{"compound": "ScRhIrZn", "space_group": "F-43m, #216", "system": "(110) surface plane", "method": "ML-r2SCAN", "surface formation energy [J m-2]": 1.96}
{"compound": "Pb4PtRh3O14", "space_group": "Pmna", "system": "(201) surface", "method": "ML-r2SCAN", "surface formation energy [J m-2]": 1.18}
{"compound": "CdSb2", "space_group": "Pna21, #33", "system": "(310) surface plane", "method": "ML-r2SCAN", "surface formation energy [J m-2]": 0.35}
{"compound": "Y5Po4Ge", "space_group": "C2/m, #12", "system": "(010) surface plane", "method": "ML-r2SCAN", "surface formation energy [J m-2]": 0.56}
{"compound": "CaSn11", "space_group": "Cmce, #64", "system": "(110) surface plane", "method": "ML-r2SCAN", "surface formation energy [J m-2]": 0.49}
{"compound": "CdB4O7", "space_group": "Pmn21, #31", "system": "(111) surface plane", "method": "ML-r2SCAN", "surface formation energy [J m-2]": 1.07}
{"compound": "LaAu2AlSi", "space_group": "I4/m, #87", "system": "(001) surface plane", "method": "ML-r2SCAN", "surface formation energy [J m-2]": 1.33}
{"compound": "VP3PdO11", "space_group": "Pmm2, #25", "system": "(010) surface plane", "method": "ML-r2SCAN", "surface formation energy [J m-2]": 0.65}
{"compound": "Co2(O2)F2", "space_group": "P-1, #2", "system": "(001) surface plane", "method": "ML-r2SCAN+rVV10", "surface formation energy [J m-2]": 0.48}
{"compound": "HfTiSi", "space_group": "P-62m, #189", "system": "(21-30) surface plane", "method": "ML-r2SCAN", "surface formation energy [J m-2]": 2.44}
{"compound": "Y5Si2", "space_group": "C2/c, #15", "system": "(110) surface plane", "method": "ML-r2SCAN", "surface formation energy [J m-2]": 1.18}
{"compound": "CaIrZn2", "space_group": "Cmcm, #63", "system": "(110) surface plane", "method": "ML-r2SCAN", "surface formation energy [J m-2]": 0.94}